Machine-learning estimates, not calculations

hexagonal Pt2Ge(10-10)/η′-Cu6Sn5(100) | ML-estimated r2SCAN+rVV10 | work of separation: 2.4 J/m²
tetragonal Ti4O5(101)/tetragonal WSi2(110) | ML-estimated r2SCAN+rVV10 | work of separation: 3.5 J/m²
orthorhombic NiSi(001)/monoclinic TaS3(10-2) | ML-estimated r2SCAN+rVV10 | work of separation: 1.2 J/m²
tetragonal TaP(001)/tetragonal BaHfN2(001) | ML-estimated r2SCAN+rVV10 (remark: this method failed a lab check: work of separation) | work of separation: 1.7 J/m²
P4/nmm ZrSiS(001) on C2221 Y3TaO7(010) | ML-estimated r2SCAN+rVV10 (remark: this method failed a lab check: work of separation) | work of separation: 0.8 J/m²
hexagonal Nb5N6(10-12)/tetragonal CoPt(101) | ML-estimated r2SCAN+rVV10 | work of separation: 2.3 J/m²
cubic TbHg(100)/orthorhombic SrSn(010) | ML-estimated r2SCAN+rVV10 | work of separation: 1.3 J/m²
hexagonal Sr(10-11)/fcc Rh(111) | ML-estimated r2SCAN+rVV10 | work of separation: 2.7 J/m²
tetragonal Nb4O5(201)/trigonal SnSe2(0001) | ML-estimated r2SCAN+rVV10 (remark: this method failed a lab check: work of separation) | work of separation: 1.6 J/m²
P63/mmc Os(10-11) on P63/mmc Zn(0001) | ML-estimated r2SCAN+rVV10 | work of separation: 3.9 J/m²
hexagonal Nb2GaC(0001)/tetragonal Sn(100) | ML-estimated r2SCAN+rVV10 | work of separation: 3.2 J/m²
orthorhombic PdSi(111)/cubic CoSi2(111) | ML-estimated r2SCAN+rVV10 | work of separation: 2.4 J/m²
I4/mmm NbGa3(001) on P4/mmm MnPd(101) | ML-estimated r2SCAN+rVV10 | work of separation: 3.2 J/m²
orthorhombic Ag2BaSnSe4(010)/α-GaGeTe(0001) | ML-estimated r2SCAN+rVV10 | work of separation: 0.3 J/m²
monoclinic NdS2(100)/orthorhombic Sc2Te3(001) | ML-estimated r2SCAN+rVV10 | work of separation: 0.7 J/m²
I4/mmm SrGa4(101) on I-42m Cu2CdSnS4(001) | ML-estimated r2SCAN+rVV10 (remark: this method failed a lab check: work of separation) | work of separation: 1.3 J/m²